Machine-learning estimates, not calculations

According to ML-HSE06, the Ge_Si-P_Si pair in α-quartz SiO2 (P3221) (remark: shallow levels aren't counted) has an energy of the +1/-1 transition above the valence band top of 5.52 eV.
At the surrogate HSE06 level, Li on Zr's site next to Zn on Zr's site in monoclinic ZrO2 (remark: shallow levels aren't counted) shows a thermodynamic charge transition level (-3/-5) from the valence band of 2.37 eV.
At the ML-HSE06 level, a nearest-neighbor pair of a H atom at an interstitial site and P at a Ga site in wurtzite GaN (remark: shallow levels aren't counted) shows a transition level above valence band (+3/+1) of 1.57 eV.
According to estimated HSE06, In on the Hf site next to Mo substituting for Hf in polar orthorhombic HfO2 (Pca21) (remark: shallow levels aren't counted) has a ε(-1/-2) above the valence band maximum of 4.69 eV.
At the ML-predicted HSE06 level, a complex of Mo in place of one Al atom and a F interstitial in corundum (Al2O3) (remark: shallow levels aren't counted) shows a transition level above valence band (0/-1) of 4.93 eV.
According to ML-estimated HSE06, the nearest-neighbour pair of a single Ta atom replacing B and O substituting for N in cubic BN (remark: shallow levels aren't counted) has a (+1/0) level measured from the valence band maximum of 4.22 eV.
At the ML-predicted HSE06 level, Sc on the C sublattice and substitutional Al on the C site on neighbouring sites in cubic diamond (C) (remark: shallow levels aren't counted) shows a transition level above valence band (0/-1) of 3.66 eV.
At the ML-HSE06 level, the Y_Hf-V_Hf pair in HfSiO4 (I41/amd) (remark: shallow levels aren't counted) shows a transition level above valence band (-1/-3) of 2.02 eV.